Similarly, the ML-estimated volume per atom of Fe6 O12 W1 is 11.0 Å³.
Similarly, the ML-estimated volume per atom of Ca2Fe15B9 is 10.4 Å³.
Similarly, the ML-estimated volume per atom of Se3 Sr1 V1 is 22 Å³.
Similarly, the ML-estimated volume per atom of Au1 F9 Rh2 is 12.5 Å³.
Similarly, the ML-estimated volume per atom of Ga2 O12 Rb3 Ta3 is 14.4 Å³.